# Approximate values from a learned model (not simulated directly)

With an ML model of the study of adsorption in HSE06 (starting from r2SCAN+rVV10's structures), we obtain for a (3-2-12)-oriented surface of LaSrTe4ZnZr in R3, #146 an O adsorption energy (HSE06) of -1.6 eV. With an ML model of the study of adsorption in HSE06+D4 (starting from r2SCAN's structures), we obtain for a (101)-oriented surface of MoNa3O3Sn3Tc in Pnma, #62 a hydrogen adsorption energy E_ads at the HSE06-D4 level of -0.8 eV. Calculations on the (210) surface of FePd9Au2 in P4/mmm with ML-r²SCAN yield a r²SCAN adsorption energy of H2O of -0.6 eV. Calculations on the (110) surface of MgZr3V3P2C2O in Amm2 with ML-RPBE yield a ΔE_N (RPBE) of -1.6 eV. Calculations on the (110) surface of HfNbB3 in Cmcm with ML-r²SCAN yield an O adsorption energy (r2SCAN) of -2.5 eV. Calculations on a (110)-oriented surface of Ga2GeSe in I-42d, #122 with ML-RPBE yield a ΔE_Cl (RPBE) of -0.6 eV. With ML-RPBE, we obtain for a (103)-oriented surface of Cu-Ag compound Cu3Ag4 in I4/mmm, #139 a RPBE adsorption energy of HCOO of -0.8 eV. Calculations on a (111)-oriented surface of Ce-Rh-Ga compound Ce2Rh2Ga in P4_2/nmc, #137 with ML-RPBE yield a ΔE_H (RPBE) of -0.4 eV. Calculations on a (221)-oriented surface of Pd in Fm-3m, #225 with ML-RPBE yield a ΔE_H (RPBE) of -0.4 eV. Calculations on a (001)-oriented surface of Os3TcAs8 (osmium technetium arsenide) in C2/m, #12 with ML-r²SCAN yield a H adsorption energy (r2SCAN) of -0.4 eV. Calculations on a (31-1)-oriented surface of Th-V-Cr-Pt compound ThV3CrPt6 in C2/m, #12 with ML-RPBE yield a ΔE_H (RPBE) of -0.6 eV. With ML-RPBE, we obtain for a (110)-oriented surface of In-Co-Bi compound In4CoBi4 in I4/m, #87 a ΔE_O (RPBE) of 0.7 eV.